Estimated by a model fitted to DFT

| formula | theory | remark | work of separation [J m⁻²] |
|---|---|---|---|
| interface between Co(0001) and Si₃N₄(0001) (β-silicon nitride type) | surrogate r2SCAN+rVV10 | this method failed its lab check | 2.64 |
| tetragonal Hf₂Ge(211) deposited on tetragonal Ni₃P(110) | surrogate r2SCAN+rVV10 | - | 3.35 |
| interface between Y(0001) and MgB-terminated aluminium diboride-structured MgB₂(10−14) | surrogate r2SCAN+rVV10 | this method has passed no lab check, and failed one on pairs that react | 2.87 |
| tetragonal Ta₂Si(101) deposited on cubic ScPt₃(100) | surrogate r2SCAN+rVV10 | - | 4.73 |
| P6/mmm MgB2(10-11) on Pm-3m MgPd(110) | surrogate r2SCAN+rVV10 | - | 2.45 |
| interface between Bi(0001) and TiO2-terminated cubic perovskite-structured BaTiO₃(001) | surrogate r2SCAN+rVV10 | this method failed a lab check: a work of adhesion's change between two substrates | 0.48 |
| orthorhombic CrB(010) deposited on cubic LaH₂(111) | surrogate r2SCAN+rVV10 | - | 2.24 |
| cubic ZrIr₃(100) deposited on cubic SrTl(110) | surrogate r2SCAN+rVV10 | - | 3.09 |
| Pm-3m ScPt3(100) on P-4m2 InGaP2(100) [zincblende (110)] | surrogate r2SCAN+rVV10 | this method failed a lab check: work of separation | 2.8 |
| hexagonal LaCu₂(10-11) deposited on mullite-type Bi₂Al₄O₉(010) | surrogate r2SCAN+rVV10 | this method failed a lab check: work of separation | 1.59 |
| D03 Fe₃Al(100) deposited on bcc Na(100) | surrogate r2SCAN+rVV10 | - | 1.13 |
| P-3m1 Ta2C(10-10) on Pmmn Ag3Sn(001) | surrogate r2SCAN+rVV10 | - | 3.44 |
| TaN(10-11) (P-62m) deposited on cubic Li₂Te(111) | surrogate r2SCAN+rVV10 | this method failed a lab check: work of separation | 0.91 |
| hexagonal NbN(10-12) deposited on tetragonal Sn(110) | surrogate r2SCAN+rVV10 | - | 2.66 |
| bcc W(110) deposited on rhombohedral SnSb₂Te₄(0001) | surrogate r2SCAN+rVV10 | this method failed a lab check: work of separation | 2.01 |
| Pm-3m Na3OCl(100) on I4/mmm K2UO4(001) | surrogate r2SCAN+rVV10 | - | 0.69 |
| Tl(0001) on SiC(10−10) (4H structure) | surrogate r2SCAN+rVV10 | this method failed its lab check | 1.56 |
| cubic LaRh₂(111) deposited on trigonal SiO₂(01-11) | surrogate r2SCAN+rVV10 | this method failed a lab check: work of separation | 2.24 |
| monoclinic Ga₂Se₃(010) deposited on orthorhombic MoO₃(100) | surrogate r2SCAN+rVV10 | - | 0.29 |
| AlB2-type YSi₂(10-10) deposited on cubic RbCaF₃(100) | surrogate r2SCAN+rVV10 | this method failed a lab check: work of separation | 0.42 |
| Pnnm Ti2Se(110) on P-3m1 TiSe2(0001) | surrogate r2SCAN+rVV10 | - | 2.32 |
| cubic FeNi₃(100) deposited on tetragonal Ba₃SiO₅(001) | surrogate r2SCAN+rVV10 | this method failed a lab check: work of separation | 1.17 |
| cubic ScPdSb(100) deposited on cubic SrS(100) | surrogate r2SCAN+rVV10 | - | 1.2 |
| tetragonal TiAl(001) deposited on rhombohedral RbHoS₂(0001) | surrogate r2SCAN+rVV10 | this method failed a lab check: work of separation | 0.36 |
| Fd-3m ScNi2(110) on Cmcm Y3Ge4(001) | surrogate r2SCAN+rVV10 | - | 3.1 |
| apatite Ca₅P₃O₁₂F(0001) deposited on tetragonal CsN₃(110) | surrogate r2SCAN+rVV10 | - | 0.44 |
| I4/mmm Gd2BiO2(001) on C2/m As2Te3(001) | surrogate r2SCAN+rVV10 | this method failed a lab check: work of separation | 2.21 |
| wolframite InNbO₄(110) deposited on zinc-blende ZnTe(110) | surrogate r2SCAN+rVV10 | - | 0.54 |
| tetragonal TlAlF₄(001) deposited on rhombohedral Ga₂O₃(01-12) | surrogate r2SCAN+rVV10 | - | 0.52 |
| cubic LuS(100) deposited on rhombohedral NaTmS₂(10-14) | surrogate r2SCAN+rVV10 | this method failed a lab check: work of separation | 1.04 |
| Pm-3m LaPb3(111) on Fm-3m GeTe(111) | surrogate r2SCAN+rVV10 | this method failed a lab check: work of separation | 0.86 |
| Fd-3m TiW(100) [bcc (100)] on I-4 Ni3P(110) | surrogate r2SCAN+rVV10 | - | 3.93 |